Cs2NaLaBr6 [Fm-3m, No. 225]
functional: ML-r2SCAN and r2SCAN+rVV10
static dielectric constant: 7.7